Output of a DFT surrogate for real and hypothetical materials (not simulated directly):

When LaMoO4Br in Pc is calculated with ML-DFT (r2SCAN), the effective hole mass is 1.3 m₀.

When RbSnPS4 in Pna21 is calculated with ML-r2SCAN+rVV10, the effective hole mass is 1.4 m₀.

When KRb3Ce2Cd2F16 in P21 is calculated with ML-DFT (r2SCAN), the effective hole mass is 11 m₀.

We ran ML-r2SCAN+rVV10 on Ba2(PO4)I in Pbcm and found that its effective hole mass is 1.7 m₀.